Estimated by a model fitted to DFT

1. polar orthorhombic HfO2, Y substituting for Hf directly beside a single Li atom replacing Hf: surrogate HSE06 binding energy for all-neutral constituents 1.1 eV